A fitted model's guesses for real and hypothetical materials (not simulated directly).

monoclinic Tb₄Ga (C2/m); ML-r²SCAN+rVV10 (remark: 4f levels left out); predicted bandgap energy 0.00 eV
triclinic PbLaSn₂GeP₃S₁₂ (P1); ML-SCAN; predicted bandgap energy 2.27 eV
tetragonal Cr₂ThFeN (P4/mmm); ML-r²SCAN; predicted bandgap energy 0.00 eV
triclinic As₂CrF₁₂ (P1); ML-r²SCAN+U; predicted bandgap energy 1.36 eV
monoclinic Fe₉Al₁₅O₃₂ (C2); ML-r²SCAN; predicted bandgap energy 0.23 eV
rhombohedral SbYO₂ (R3̄m); ML-r²SCAN; predicted bandgap energy 0.00 eV
monoclinic Ca₂Sc₄SiSe₅ (P2/m); ML-r²SCAN; predicted bandgap energy 0.00 eV
orthorhombic Sc₂OsC₂ (Pnma); ML-r²SCAN+rVV10; predicted bandgap energy 0.00 eV
monoclinic Y₃Zr₂NbN₆ (C2/m); ML-r²SCAN; predicted bandgap energy 0.00 eV
monoclinic SmMnInFeO₆ (P2₁/m); ML-r²SCAN+U (remark: 4f levels left out); predicted bandgap energy 1.23 eV
trigonal Nb₃Cu₇HgSe₉ (P31m); ML-r²SCAN+rVV10; predicted bandgap energy 0.48 eV
monoclinic Mg₃PdO₂(BO₃)₂ (C2/m); ML-r²SCAN; predicted bandgap energy 1.77 eV
Ba3PbO4 (R-3c); ML-r²SCAN+rVV10; predicted bandgap energy 2.32 eV
tetragonal FeCo₂Ni₃Si₂ (P4/mmm); ML-r²SCAN; predicted bandgap energy 0.00 eV
trigonal Ti₂Te₃Se (P3̄m1); ML-r²SCAN+rVV10; predicted bandgap energy 0.00 eV
monoclinic Sr₂MnCoCl₂O₄ (P2₁/c); ML-r²SCAN+U; predicted bandgap energy 1.90 eV